ML estimates (not simulated directly):

compound & symmetry & system & functional & remark & result \\
\hline
Ag2HgGeTe4 & I-4, No. 82 & - & ML-r²SCANh & - & formation energy -0.16 eV per atom \\
selenium in iridium at 800 K & - & - & ML-r²SCAN & - & free energy of segregation to grain boundaries -1.36 eV \\
LaAl0.5Sc0.5O3/AgNbO3 on Ba0.5Pb0.5Zr0.5Ge0.5O3(001) & - & - & an ML model of a dielectric-dependent hybrid + SOC & this method failed a lab check & electron barrier from the first layer into the second -3.19 eV \\
Y3InAs2Te2 & P63/mmc & - & ML-r²SCAN & - & formation energy -1.49 eV per atom \\
melt-quenched amorphous Zr0.72Y0.28O1.86 & - & - & ML-r²SCAN+rVV10 & a learned potential made the glass & Young's modulus 134 GPa \\
CaPt2ZnGe & I-4m2, No. 119 & neutral vacant Zn site, Zn-rich & ML-r²SCAN & - & formation energy 1.29 eV \\
Ge2InIrS4 & I-4, No. 82 & vacant Ge site & ML-HSE06 & further charges may be stable & transition level above valence band (0/-1) 0.58 eV \\
CaMgSi2O6 & C2/c & neutral Mg vacancy, Mg-rich & ML-r²SCAN & - & formation energy 10.77 eV \\
Ta3Bi2SbO12 & Cmce & - & ML-r²SCAN & - & static dielectric constant 80 \\
Ag2ZnSiSe3S & Cm, No. 8 & - & ML-r²SCANh & - & formation energy -0.52 eV per atom \\
fcc Hf & - & single aluminum impurity atom & ML-r²SCAN & - & heat of solution from its element -0.59 eV \\
WRe2Ge & Fm-3m & - & ML-HSE06 & - & estimated band gap 0.00 eV \\